Estimated by a model fitted to DFT

* monoclinic HfO2 (P21/c, no. 14), Sc-Ta pair (Sc_Hf–Ta_Hf): ML-predicted HSE06 pair binding energy (energy cost of separating the pair) for Sc_Hf^- + Ta_Hf^0 → (Sc_Hf–Ta_Hf)^- 0.06 eV